Machine-learning estimates, not calculations

Task: estimate the surrogate HSE06 result for Sr at a Ca site beside Si substituting for Ca in CaF2 (space group Fm-3m).
Answer: pair binding energy at total charge 0 0.27 eV

Task: estimate the ML-HSE06 result for one Na atom in place of a host La atom immediately neighbouring the H_i defect in hexagonal La2O3 (remark: shallow levels aren't counted).
Answer: thermodynamic +1/-1 level above the valence band 1.02 eV